Surrogate-model predictions

Crystal	Functional	Remark	Interfacial work of separation [J/m²]
Fd-3m LaNi2(100) on R-3c Fe2O3(01-12)	ML-predicted r2SCAN+rVV10	this method failed a lab check: work of separation	2.8
P-3m1 PtSe2(0001) on P63/mmc WS2(0001)	ML-predicted r2SCAN+rVV10	this method failed a lab check: work of separation	0.31
TaIr3(100)/K2Se3(110) interface	ML-predicted r2SCAN+rVV10	this method failed a lab check: work of separation	2.28
Zr3Al3C5(0001)/ZnO(0001)B interface	ML-predicted r2SCAN+rVV10	this method failed a lab check: work of separation	4.29